Surrogate-model predictions

At the surrogate HSE06 level, interstitial F next to interstitial O in β-Ga2O3 (remark: shallow levels aren't counted) shows a charge transition level (0/-1) below the conduction band minimum of 2.22 eV.
At the estimated HSE06 level, a single Te atom replacing C in the first coordination shell of substitutional Ga on the Si site in 4H-SiC (remark: shallow levels aren't counted) shows a transition level below conduction band (+1/-1) of 0.28 eV.
According to surrogate HSE06, Re replacing a Hf atom paired with Si in place of one Hf atom in monoclinic HfO2 (remark: shallow levels aren't counted) has a -2/-3 transition level relative to the CBM (downward) of 0.4 eV.